{"compound": "Cl6LiRbSe", "space_group": "P312, no. 149", "method": "ML-r²SCAN shifted to the HSE06 gap + SOC", "refractive index nc at 589 nm": 2.1}
{"compound": "Cs3AsTe3", "space_group": "P21/c", "method": "ML-r²SCAN and r²SCAN+rVV10", "highest polar longitudinal optical phonon frequency [cm-1]": 220}
{"compound": "HfMo2O8", "space_group": "C2/m, no. 12", "method": "ML-DFT-r2SCAN", "m*_pol (electron) [m₀]": 2.1}
{"compound": "RbH8C11SN3O4", "space_group": "P-1, no. 2", "method": "ML-r²SCAN+rVV10", "F_vib(1000 K) [meV atom⁻¹]": 0}